# Approximate values from a learned model for known or invented materials

When Ta3Zn2AgAu2In [Amm2] is calculated with ML-r2SCAN meta-GGA, the mean sound speed is 2.36 km/s.
We ran ML-r2SCAN+rVV10 on Hg4Se3S [Pmn21] and found that its mean sound speed is 1.38 km/s.
When Pd₅Ga₃ [Cmmm, #65] is calculated with ML-r2SCAN meta-GGA, the mean sound speed is 2.30 km/s.
We ran ML-r2SCAN+U on BaFeH4 [I-4] and found that its mean sound speed is 2.68 km/s.
We ran ML-r2SCAN meta-GGA on Ta₅VMo₆ [Immm, #71] and found that its mean sound speed is 2.72 km/s.
When MnAg₄Au₄ [I4/mmm, #139] is calculated with ML-r2SCAN meta-GGA, the mean sound speed is 1.66 km/s.
When Ir2Ag4Au3 [P42/mmc] is calculated with ML-r2SCAN meta-GGA, the mean sound speed is 1.84 km/s.
When Sc3GaO6 [R-3] is calculated with ML-r2SCAN meta-GGA, the mean sound speed is 4.95 km/s.
When CaSnS₂ [P2₁/c, #14] is calculated with ML-r2SCAN meta-GGA, the mean sound speed is 2.88 km/s.
We ran ML-r2SCAN meta-GGA on Ti₄AuC₃ [P6₃/mmc, #194] and found that its mean sound speed is 4.13 km/s.
We ran ML-r2SCAN meta-GGA on Hf4Cu3 [I4/mmm] and found that its mean sound speed is 2.47 km/s.
When Mg3Ni [C2221] is calculated with ML-r2SCAN meta-GGA, the mean sound speed is 3.20 km/s.
We ran ML-r2SCAN meta-GGA on Sc₄VZr₃N₈ [Fmmm, #69] and found that its mean sound speed is 6.14 km/s.
We ran ML-r2SCAN meta-GGA on Sc₄Pd₇Ge₆ [Im3̄m, #229] and found that its mean sound speed is 2.99 km/s.
When LiAsF₆ (lithium hexafluoroarsenate) [R3c, #161] is calculated with ML-r2SCAN meta-GGA, the mean sound speed is 2.38 km/s.
When Ba₃CaNi₂Te₂O₁₂ [P1, #1] is calculated with ML-r2SCAN+U, the mean sound speed is 3.40 km/s.
We ran ML-r2SCAN meta-GGA on CaMoO₄ (calcium molybdate) [P2₁/m, #11] and found that its mean sound speed is 2.80 km/s.
When GaFe₈Co₈CuIr₄ [C2/m, #12] is calculated with ML-r2SCAN meta-GGA, the mean sound speed is 3.15 km/s.
When Sr₄PtI₄ [C2/m, #12] is calculated with ML-r2SCAN+rVV10, the mean sound speed is 1.64 km/s.
We ran ML-r2SCAN meta-GGA on ScZr₂Co₃ [P3̄m1, #164] and found that its mean sound speed is 3.62 km/s.
We ran ML-r2SCAN meta-GGA on SrZnOTe [Cmc21] and found that its mean sound speed is 2.46 km/s.
When GaPaO₄ [I4₁md, #109] is calculated with ML-r2SCAN meta-GGA, the mean sound speed is 3.31 km/s.
When Ba27Sn28IrRh15 [P-3m1] is calculated with ML-r2SCAN+rVV10, the mean sound speed is 1.92 km/s.
When Sr3C4O12 [Im-3] is calculated with ML-r2SCAN meta-GGA, the mean sound speed is 2.62 km/s.
When IrCu₅Au₂ [I4/mmm, #139] is calculated with ML-r2SCAN meta-GGA, the mean sound speed is 2.14 km/s.
We ran ML-r2SCAN meta-GGA on Co₅Pd₂ [Imm2, #44] and found that its mean sound speed is 3.02 km/s.
We ran ML-r2SCAN meta-GGA on Sc₂InAl₂ [Cmmm, #65] and found that its mean sound speed is 4.01 km/s.
When Au7Zn2 [P-3m1] is calculated with ML-r2SCAN meta-GGA, the mean sound speed is 1.204 km/s.
When Ra₂SbH₃Rh₃N₉ [P3̄1m, #162] is calculated with ML-r2SCAN meta-GGA, the mean sound speed is 2.55 km/s.
We ran ML-r2SCAN+rVV10 on La₈As₃Se₅ [R3̄m, #166] and found that its mean sound speed is 2.84 km/s.
When Ba₂SrSc₆P₆ [P1, #1] is calculated with ML-r2SCAN meta-GGA, the mean sound speed is 3.36 km/s.
We ran ML-r2SCAN meta-GGA on Y₂Re₂Al [C2/c, #15] and found that its mean sound speed is 2.67 km/s.